# Values estimated by a neural network for real and hypothetical materials (not first-principles results)

amorphous Sn73C20Ga7 oxide; ML-r2SCAN+rVV10 (remark: a learned potential made the glass); formation energy -1.79 eV/atom
amorphous Ti61Zr34Bi5 oxide; ML-r2SCAN+rVV10 (remark: a learned potential made the glass); formation energy -3.36 eV/atom
Ir43Y24Al24Ta9 glass; ML-DFT-r2SCAN (remark: a learned potential made the glass); formation energy -0.67 eV/atom
Ge4Se81Te15 glass; ML-r2SCAN+rVV10 (remark: a learned potential made the glass); formation energy 0.07 eV/atom
Co52B32Fe16 glass; ML-DFT-r2SCAN (remark: a learned potential made the glass); formation energy -0.03 eV/atom
amorphous Co56Hf24H20 at 2.298 g/cm³; ML-r2SCAN+rVV10 (remark: a learned potential made the glass); formation energy -0.04 eV/atom
a-SiAlBaON (14.7 at.% Si, 14.2 at.% Al, 13 at.% Ba, 47.1 at.% O and 11 at.% N); ML-r2SCAN+rVV10 (remark: a learned potential made the glass); formation energy -2.82 eV/atom
amorphous Hf68Mo25Ti7 oxide; ML-r2SCAN+rVV10 (remark: a learned potential made the glass); formation energy -3.29 eV/atom
Ge55S45 glass; ML-r2SCAN+rVV10 (remark: a learned potential made the glass); formation energy -0.11 eV/atom
40Bi2O3-40Al2O3-20La2O3 glass (mol%); ML-r2SCAN+rVV10 (remark: a learned potential made the glass); formation energy -2.58 eV/atom
As38Ge31Te31 glass; ML-r2SCAN+rVV10 (remark: a learned potential made the glass); formation energy 0.09 eV/atom
Co58B31Nb11 glass; ML-DFT-r2SCAN (remark: a learned potential made the glass); formation energy -0.09 eV/atom
61.1TiO2-27.8SnO2-7.2Lu2O3-3.9Al2O3 glass (mol%); ML-r2SCAN+rVV10 (remark: a learned potential made the glass); formation energy -3.00 eV/atom
As28Ge17Se51S4 glass; ML-r2SCAN+rVV10 (remark: a learned potential made the glass); formation energy -0.11 eV/atom
amorphous Ti52Fe38Ta10 oxide; ML-r2SCAN+rVV10 (remark: a learned potential made the glass); formation energy -2.89 eV/atom
amorphous Hf73P27 oxide; ML-r2SCAN+rVV10 (remark: a learned potential made the glass); formation energy -3.36 eV/atom
amorphous Ga80Ge20 oxide; ML-r2SCAN+rVV10 (remark: a learned potential made the glass); formation energy -1.93 eV/atom
amorphous Zr60Ca28Pd7Ti5; ML-DFT-r2SCAN (remark: a learned potential made the glass); formation energy 0.12 eV/atom
amorphous Al77Hf23 oxynitride with 50% N; ML-r2SCAN+rVV10 (remark: a learned potential made the glass); formation energy -2.33 eV/atom
amorphous Zr56Cu44; ML-DFT-r2SCAN (remark: a learned potential made the glass); formation energy -0.03 eV/atom
37.9Nb2O5-31.7TiO2-30.3BaO glass (mol%); ML-r2SCAN+rVV10 (remark: a learned potential made the glass); formation energy -3.10 eV/atom
amorphous Ni46Co35Ta19; ML-DFT-r2SCAN (remark: a learned potential made the glass); formation energy -0.02 eV/atom
44Ta2O5-16Lu2O3-24ZrO2-16HfO2 glass (mol%); ML-r2SCAN+rVV10 (remark: a learned potential made the glass); formation energy -3.33 eV/atom
Ge31Sb19Se24Te26 glass; ML-r2SCAN+rVV10 (remark: a learned potential made the glass); formation energy -0.02 eV/atom